Properties predicted by machine learning for possibly hypothetical materials (not first-principles results):

| Compound | Space group | Functional | Direction-averaged phonon thermal conductivity of the isotopically pure crystal at 300 K from the Boltzmann transport equation with r2SCAN [W m-1 K-1] |
|---|---|---|---|
| Sc₂Pt₂O₇ | Pnma | ML-r2SCAN | 7.0 |